Rough figures, taken from calculations and perturbed at random

approximate HSE gives the H-O pair (H_i–O_S) in 2H-WS2 in P6_3/mmc, no. 194 a complex binding energy (isolated defects minus complex) for (O_S–H_i)[0] formed from O_S[0] + H_i[0] of 0.83 eV.
approximate HSE gives the Mg-Hf pair (MgSi–HfSi) in beta-Si3N4 a complex binding energy (isolated defects minus complex) for neutral pair from neutral constituents of 0.67 eV.
approximate HSE gives the Na-N pair (NaMg–NO) in periclase (MgO) a complex binding energy (isolated defects minus complex) for (N_O–Na_Mg)[2-] formed from N_O[-] + Na_Mg[-] of -1.12 eV.
approximate HSE gives the O-H pair (O_i–H_i) in 4H-SiC a complex binding energy (isolated defects minus complex) for (H_i–O_i)[-] formed from H_i[-] + O_i[0] of 0.17 eV.
approximate HSE predicts that the Si-Si pair (SiGa–SiAs) in cubic GaAs has a complex binding energy (isolated defects minus complex) for neutral pair from neutral constituents of 1.74 eV.
approximate HSE predicts that the vacancy-Mg pair (VGa–MgGa) in alpha-GaN (remark: Mg_Ga–v_Ga can rearrange into a lower defect) has a trap depth E_c − E_t (3-/2-) of 0.96 eV.
approximate HSE gives interstitial H next to interstitial O in beta-Ga2O3 in C2/m a complex binding energy (isolated defects minus complex) for (H_i–O_i)[+] formed from H_i[+] + O_i[0] of 0.38 eV.
approximate HSE predicts that the Ti-Si pair (TiHf–SiHf) in ferroelectric orthorhombic HfO2 (remark: the host may rearrange around Si_Hf–Ti_Hf(+2)) has a complex binding energy (isolated defects minus complex) for (Si_Hf–Ti_Hf)[2+] formed from Si_Hf[+] + Ti_Hf[+] of 0.52 eV.
approximate HSE predicts that the Y-C pair (YAl–CO) in corundum (Al2O3) has a complex binding energy (isolated defects minus complex) for (C_O–Y_Al)[-] formed from C_O[-] + Y_Al[0] of 0.01 eV.
approximate HSE predicts that a vacancy on the Al sublattice (VAl) in wurtzite AlN in P6_3mc, no. 186 (remark: v_Al can rearrange into a lower defect) has a trap level E_t − E_v (2-/-) of 2.33 eV.
approximate HSE gives a vacancy of N next to interstitial H in Si2N2O in Cmc21 (remark: v_N–H_i(0) can rearrange into a lower defect; v_N–H_i can rearrange into a lower defect) a trap level E_t − E_v (2-/0) of 5.32 eV.